IrSn2 on AlP(001)
functional: ML-r2SCAN
interface energy per unit area: 1.06 J/m²